Crystal & Space group & Theory & Result \\
\hline
Sr$_3$Y$_4$O$_9$ & Cmm2 & an ML model of a calculation of effective masses (r2SCAN on HSE06's structure, without spin-orbit coupling) & average hole effective mass 4 m₀ \\
Ti$_2$SnO$_5$ & Pbam & ML-r2SCAN meta-GGA & effective hole mass 1.3 m₀ \\
K$_7$Ca$_3$Br$_{19}$Cl$_8$ & Imm2 & ML-r2SCAN+rVV10 & effective hole mass 2.7 m₀ \\
Na$_2$BiIO$_6$ & P2$_1$/c & ML-r2SCAN meta-GGA & effective hole mass 1.1 m₀ \\
MgHf(SO$_4$)$_3$ & R3c & ML-r2SCAN meta-GGA & effective hole mass 10 m₀ \\
La$_2$In$_{11}$BiSe$_6$S$_{15}$ & P$\bar{1}$ & ML-r2SCAN+rVV10, without spin-orbit coupling, averaged at 300 K, over all directions & average hole effective mass 2.0 m₀ \\
CsAl(SeO4)2 & P-3 & ML-r2SCAN meta-GGA & effective hole mass 4 m₀ \\
Ag$_8$SiS$_6$ & Pmn2$_1$ & ML-HSE06 with spin-orbit coupling where it matters, averaged at 300 K, over all directions & avg. m$_h$* at the HSE06 level 1.7 m₀ \\
CaSiN$_2$ & I$\bar{4}$2d & ML-r2SCAN+rVV10 & effective hole mass 1.3 m₀ \\
Cs$_2$NaAs & P6$_3$/mmc & ML-r2SCAN+rVV10 & effective hole mass 2.9 m₀ \\
RaNiH$_6$ & R$\bar{3}$m & ML-r2SCAN meta-GGA & effective hole mass 1.1 m₀ \\
TlLa$_2$IO$_8$ & Cmmm & ML-r2SCAN meta-GGA & effective hole mass 2.9 m₀ \\
La$_3$Y$_2$GaW$_3$O$_{18}$ & C2/m & ML-r2SCAN+U & effective hole mass 5 m₀ \\
Tl$_2$SeCl$_6$ & Fm$\bar{3}$m & ML-r2SCAN+rVV10 & effective hole mass 2.1 m₀ \\
RbAlGeSe$_4$ & Pna2$_1$ & ML-r2SCAN meta-GGA & effective hole mass 1.6 m₀ \\
MgCu$_{2}$O$_{10}$P$_{2}$ & P-1 & ML-r2SCAN+U & effective hole mass 6 m₀ \\
ScInSe2 & P63/mmc & ML-HSE06 with spin-orbit coupling where it matters, averaged at 300 K, over all directions & avg. m$_h$* at the HSE06 level 0.23 m₀ \\
ordered LiHf$_{0.5}$Zr$_{0.75}$Ti$_{0.75}$NO$_3$ & P4/mmm & ML-r2SCAN meta-GGA & effective hole mass 0.7 m₀ \\
Cs$_3$SrCa$_4$Tl$_6$I$_4$Cl$_{15}$ & P$\bar{1}$ & ML-r2SCAN+rVV10 & effective hole mass 3.0 m₀ \\
InCrO4 & Cmcm & ML-r2SCAN+U & effective hole mass 5 m₀ \\
Sr$_4$Sn$_3$O$_{10}$ & R3m & ML-r2SCAN meta-GGA & effective hole mass 4 m₀ \\
GdGa$_2$CrO$_6$ & C2/c & ML-r2SCAN+U & effective hole mass 6 m₀ \\
Ag$_2$CoZr$_2$S$_6$ & C2/m & ML-r2SCAN meta-GGA & effective hole mass 1.4 m₀ \\
Rb$_2$LiPbBr$_5$ & Cmc2$_1$ & ML-r2SCAN+rVV10 & effective hole mass 2.1 m₀ \\
Sr$_4$MnN$_4$ & P$\bar{1}$ & ML-r2SCAN meta-GGA & effective hole mass 2.7 m₀ \\
YCuSnS3 & Cmcm & ML-r2SCAN+rVV10 & effective hole mass 1.1 m₀ \\
KMgBr3 & R-3 & ML-r2SCAN+rVV10 & effective hole mass 4 m₀ \\
Ba$_5$V$_3$O$_{12}$F apatite & - & ML-r2SCAN meta-GGA & effective hole mass 16 m₀ \\
AlIn7As7P & P21/m & ML-r2SCAN+rVV10 & effective hole mass 0.5 m₀ \\
CaMgH$_{12}$Br$_4$N$_4$ & Imma & ML-r2SCAN+rVV10 & effective hole mass 2.3 m₀ \\
BeCO$_3$ & R$\bar{3}$ & ML-r2SCAN+rVV10 & effective hole mass 4 m₀ \\
Ag4Ca(BO3)2 & Pnnm & ML-r2SCAN meta-GGA & effective hole mass 2.7 m₀ \\